Machine-learning estimates, not calculations

estimated HSE06 predicts that selenium interstitial migration in garnet YAG (neutral) has a migration barrier of 0.79 eV.
ML-HSE06 predicts that diffusion of the Lu$_{Al}$-V$_{Al}$ complex in θ-alumina (-3 charge state) has a migration barrier of 2.74 eV.
ML-predicted HSE06 gives indium interstitial migration in diamond-cubic silicon (+3 charge state) a migration barrier of 1.44 eV.
estimated r2SCAN predicts that chromium interstitial migration in zinc blende boron nitride (neutral) has a migration barrier of 2.23 eV.
ML-r2SCAN predicts that selenium interstitial migration in ordered crystalline IGZO (neutral) has a migration barrier of 0.6 eV.
ML-estimated r2SCAN predicts that diffusion of the F$_{Te}$-V$_{Te}$ complex in zinc blende ZnTe (+1 charge state) has a migration barrier of 2.04 eV.
ML-predicted r2SCAN gives carbon interstitial migration in ordered zinc blende Si$_{0.5}$Ge$_{0.5}$ (+2 charge state) a migration barrier of 0.83 eV.
ML-HSE06 gives As migration by the vacancy mechanism in YOF (R-3m) (rhombohedral, on Y's site, paired with a vacancy of Y, charge -1) a migration barrier of 3.13 eV.
ML-HSE06 predicts that lanthanum interstitial migration in bixbyite scandium oxide (+3 charge state) has a migration barrier of 2.36 eV.
ML-HSE06 predicts that Hf migration by the interstitial mechanism in SiC (F-43m) (3C, charge +1) has a migration barrier of 1.93 eV.
surrogate r2SCAN gives arsenic interstitial migration in monoclinic hafnium oxide (+5 charge state) a migration barrier of 2.89 eV.
ML-r2SCAN gives Si migration by the interstitial mechanism in CaF2 (Fm-3m) (fluorite-type, charge 0) a migration barrier of 1.01 eV.
ML-estimated r2SCAN predicts that bromine interstitial migration in rutile tin dioxide (+3 charge state) has a migration barrier of 1.14 eV.
estimated HSE06 predicts that zinc interstitial migration in zircon-type ZrSiO$_4$ (neutral) has a migration barrier of 0.19 eV.
ML-estimated HSE06 gives molybdenum interstitial migration in tetragonal tin monoxide (+3 charge state) a migration barrier of 1.26 eV.
surrogate r2SCAN predicts that phosphorus interstitial migration in zinc blende ZnSe (neutral) has a migration barrier of 0.63 eV.